- Li2ZnSiS4 in I-4, point defect S_Si, in the growth regime where the defect forms most readily: ML-r2SCAN with HSE06 band edges (remark: further charges may be stable) formation energy with the Fermi level at midgap 2.6 eV
- ZnIn2Se2S2 in P1, point defect Li_Zn, in the growth regime where the defect forms most readily: ML-r2SCAN+rVV10 with HSE06 band edges (remark: further charges may be stable) formation energy with the Fermi level at midgap 0.5 eV
- GaAl4As5 in Imm2, Fe on Ga's site, in the growth that favours it most: ML-r2SCAN+rVV10 with HSE06 band edges (remark: further charges may be stable) formation energy with the Fermi level at midgap 1.0 eV
- SrHg2Se2S in Cmc21, point defect H_i, in the growth regime where the defect forms most readily: ML-r2SCAN+rVV10 with HSE06 band edges (remark: further charges may be stable) formation energy with the Fermi level at midgap 0.8 eV
- BiSbS3 in Pnma, Ti on Bi's site: an ML model of the study of a defect (r2SCAN+rVV10, against HSE06's band edges) (remark: further charges may be stable) ΔHf of the defect at EF = E_VBM + Eg/2 in its most favorable growth limit 0.7 eV
- AgCd2AlS4 in I-42m, point defect Mg_Al, in the growth regime where the defect forms most readily: ML-r2SCAN with HSE06 band edges (remark: further charges may be stable) formation energy with the Fermi level at midgap 0.6 eV
- olivine-type Ca2GeO4, point defect Cu_i: an ML model of the study of a defect (r2SCAN, against HSE06's band edges) (remark: further charges may be stable) ΔHf of the defect at EF = E_VBM + Eg/2 in its most favorable growth limit 1.5 eV
- CoGeTe in Pbca, point defect Cl_Te, in the growth regime where the defect forms most readily: ML-r2SCAN with HSE06 band edges (remark: further charges may be stable) formation energy with the Fermi level at midgap 1.1 eV
- Bi2TeSe2 in R-3m, point defect Sn_Bi, in the growth regime where the defect forms most readily: ML-r2SCAN+rVV10 with HSE06 band edges (remark: further charges may be stable) formation energy with the Fermi level at midgap 0.3 eV
- ordered Sc2Se0.5S2.5 in C2/m, point defect Sb_S, in the growth regime where the defect forms most readily: ML-r2SCAN with HSE06 band edges (remark: further charges may be stable) formation energy with the Fermi level at midgap 0.9 eV
- NiNb2O6 in P21/c, point defect Bi_Ni, in the growth regime where the defect forms most readily: ML-r2SCAN with HSE06 band edges (remark: further charges may be stable) formation energy with the Fermi level at midgap 0.4 eV
- MgSiN2 in I-42d, point defect Na_i: an ML model of the study of a defect (r2SCAN, against HSE06's band edges) (remark: further charges may be stable) ΔHf of the defect at EF = E_VBM + Eg/2 in its most favorable growth limit 4.0 eV
- CuAlSeS in I212121, point defect As_S, in the growth regime where the defect forms most readily: ML-r2SCAN with HSE06 band edges (remark: further charges may be stable) formation energy with the Fermi level at midgap 0.6 eV
- SnSe in Pnma, point defect V_Se, in the growth regime where the defect forms most readily: ML-r2SCAN+rVV10 with HSE06 band edges (remark: further charges may be stable) formation energy with the Fermi level at midgap 1.4 eV
- Na6MgSnP5 in P-1, point defect Mg_i, in the growth regime where the defect forms most readily: ML-r2SCAN+rVV10 with HSE06 band edges (remark: further charges may be stable) formation energy with the Fermi level at midgap 1.9 eV
- BiIn2GaS6 in P21/m, point defect Br_S, in the growth regime where the defect forms most readily: ML-r2SCAN+rVV10 with HSE06 band edges (remark: further charges may be stable) formation energy with the Fermi level at midgap 0.1 eV